ML estimates for possibly hypothetical materials (not calculations):

Sc3InN4 (Cmmm), (001) surface; ML-r²SCAN; surface energy 1.21 J/m2
orthorhombic ZrFeC2 (#38); ML-r²SCAN; shear modulus 126 GPa
Ti2V2ZrC3 (P63/mmc), (10-12) surface; ML-r²SCAN; surface energy 2.40 J/m2
hexagonal Y8CuP5S3 (#194), neutral S vacancy (V_S), S-rich; ML-r²SCAN; formation energy 5.11 eV